# Approximate values from a learned model for known or invented materials (not simulated directly)

1. Ir (110)/MoSi2N4 monolayer contact: ML-r²SCAN+rVV10 energy per unit area to separate the interface into unrelaxed slabs 0.77 J/m2
2. K(110) on Nb2O5(111) (B-type pentoxide structure): ML-r²SCAN+rVV10 (remark: this method failed a lab check) separation work 1.09 J/m2
3. InSb/MgTe0.6875S0.3125 heterojunction, strained to Zn0.625Cd0.375Te (001): ML-HSE06 + SOC (remark: this method failed a lab check) valence band offset ΔEv (positive if lower in MgS0.3125Te0.6875) 1.70 eV
4. Bi6WAu2 (space group I41/a): ML-DFT (r2SCAN) intrinsic resistivity at 300 K 89 uOhm cm
5. Y3BiO6 (space group Pnma): ML-DFT (r2SCAN) incompressibility 126 GPa
6. (Y,Mo)Ox-inserted amorphous SiO2/HfO2 (inserted cations: 75% Y, 25% Mo): ML-DFT (r2SCAN) (remark: a learned potential made the glass; this method failed a lab check; the HfO2 is largely crystalline) gate threshold voltage shift -0.318 V
7. CaMg8C3N2 (space group P-3m1, no. 164): ML-hybrid DFT (HSE06) predicted energy gap 1.47 eV
8. Na4AlAgP2S8 (space group Pm, no. 6), As on the S site: ML-hybrid DFT (HSE06) (remark: further charges may be stable) ε(+1/0) − Ev 0.77 eV
9. RuAl (110)/SnO monolayer contact: ML-r²SCAN+rVV10 with HSE06 band edges (remark: this method failed a lab check) electron Schottky barrier 1.87 eV
10. amorphous 77.2ZnO·16.9GeO2·5.8Ga2O3: ML-r²SCAN+rVV10 (remark: a learned potential made the glass) mass per unit volume 5.27 g/cc
11. Y3MgCd2Se4S2 (space group P63/mmc, no. 194): ML-hybrid DFT (HSE06) predicted energy gap 0.00 eV
12. Ba3Sc5Zn3In6Ni (space group P1, no. 1): ML-DFT (r2SCAN) shear modulus μ 24.8 GPa
13. amorphous Al79Sc11Si7Hf3 oxynitride with 31% N: ML-DFT (r2SCAN) (remark: a learned potential made the glass) DC dielectric constant 10.5
14. Ga0.6875Al0.3125As/MgSe heterojunction, strained to InP (001): ML-HSE06 + SOC (remark: this method failed a lab check) conduction band offset ΔEc (positive if lower in Al0.3125Ga0.6875As) 0.42 eV
15. Y3BiC3 (space group Pmma, no. 51): ML-DFT (r2SCAN) E_form -0.56 eV/atom
16. Au on InAs(110): ML-DFT (r2SCAN) interfacial energy γ 0.51 J/m2
17. CaY2Cu2AgIn3 (space group Amm2, no. 38): ML-DFT (r2SCAN) shear modulus μ 34.6 GPa
18. amorphous 45.9SiO2·21.7Sc2O3·26.8TiO2·5.7Al2O3: ML-DFT (r2SCAN) (remark: a learned potential made the glass) energy of formation (E_form) -3.20 eV/atom
19. CaPbCl4 (space group C2/m, no. 12): ML-r²SCAN+rVV10 conduction-band effective mass 0.74 m_0
20. In0.1875Al0.625Ga0.1875As/In0.5625Ga0.4375As0.125P0.875 heterojunction, strained to GaAs (001): ML-HSE06 + SOC (remark: this method failed a lab check) valence band offset ΔEv (positive if lower in In0.5625Ga0.4375As0.125P0.875) 0.09 eV
21. CuMoF6 (space group I4/mmm, no. 139): ML-r²SCAN+U hole effective mass mp* 2.75 m_0
22. La4O4BrCl3 (space group P4mm, no. 99): ML-DFT (r2SCAN) conduction-band effective mass 0.88 m_0
23. Sr (space group P63/mmc, no. 194), Mo as a dilute alloying solute: ML-DFT (r2SCAN) solution energy E_sol (elemental solute reference) 2.13 eV
24. LaAlO3 (10−14)–Rh (001) interface: ML-r²SCAN+rVV10 with HSE06 band edges electron Schottky barrier 2.05 eV
25. CaPtMg4Ge2 (space group R-3m, no. 166): ML-DFT (r2SCAN) bare plasma frequency ωpl 3.60 eV
26. BaLaAuSeS2 (space group I-4, no. 82): ML-r²SCAN and r²SCAN+rVV10 static k value 18.7
27. Al0.6875In0.3125N/AlN heterojunction, strained to Mg0.0625Zn0.9375O (0001): ML-HSE06 + SOC (remark: this method failed a lab check) valence band offset ΔEv (positive if lower in AlN) 0.32 eV
28. Y3NbSiSe7 (space group P63): ML-DFT (r2SCAN) hole effective mass mp* 1.35 m_0
29. RhPb deposited on GaSb (110): ML-DFT (r2SCAN) interfacial energy γ 0.23 J/m2
30. InP0.5As0.5/Mg0.625Hg0.375Se heterojunction, strained to GaSb (001): ML-HSE06 + SOC (remark: this method failed a lab check) valence band offset ΔEv (positive if lower in Hg0.375Mg0.625Se) 0.74 eV
31. TaNiO3(11-20) (space group R3c, no. 161): ML-DFT (r2SCAN) surface energy 1.12 J/m2
32. tetragonal NbO2 (101)/monoclinic ZrO2 (110) interface: ML-r²SCAN+rVV10 (remark: this method failed a lab check) ideal work of separation (W_sep) 1.74 J/m2